Estimated by a model fitted to DFT

When B at a site normally held by Mg immediately neighbouring Hf on the Mg sublattice in rock-salt MgO is calculated with surrogate HSE06, the energy released by the reaction B_Mg(-2) + Hf_Mg(0) → B_Mg–Hf_Mg(-2) is 2.2 eV.